ML estimates (not simulated directly):

We ran ML-r2SCAN meta-GGA on ZrNH in No. 175 and found that its average electron effective mass is 0.7 m₀.

When Co6BiHoBa2 in No. 225 is calculated with ML-r2SCAN meta-GGA, the ΔE_f is 0.0 eV atom⁻¹.

We ran ML-evGW0 on C10H12N2O7 in No. 1 and found that its estimated E_g is 6.2 eV.

We ran ML-r2SCAN meta-GGA on Mg2GaP2Ru3 in No. 6 and found that its plasma energy ħω_p is 3.2 eV.

When interstitial H in Zn2TeSe in P-4m2 (in the growth that favours it most) is calculated with ML-r²SCAN+rVV10 with HSE06 band edges (remark: further charges may be stable), the midgap formation energy is 2.1 eV.

When Sr2GeNbO6 in No. 225 is calculated with ML-r2SCAN meta-GGA, the shear modulus of elasticity is 96 GPa.

We ran ML-r2SCAN meta-GGA on ZrRh3 on β-Ga2O3(-201) and found that its interfacial energy γ is 0.3 J m⁻².

When a Fe3Si/AlGaN2(10-10) stack is calculated with ML-r2SCAN meta-GGA, the interfacial energy γ is 2.8 J m⁻².

When Zr4Ba2O9F2 in No. 12 is calculated with ML-r2SCAN meta-GGA, the ΔE_f is -3.7 eV atom⁻¹.

We ran ML-r²SCAN+rVV10 on AsTaWO7 in No. 115 and found that its ΔE_f is -2.2 eV atom⁻¹.

We ran ML-r²SCAN on a learned potential's paths on Vac_Ca migration in In4CaO7 in No. 15 (ion charge: 2, path: the easiest) and found that its diffusion energy barrier is 3.2 eV.

We ran ML-r2SCAN meta-GGA on a NbAu2/Ga2AsP(110) stack and found that its interfacial energy γ is 1.1 J m⁻².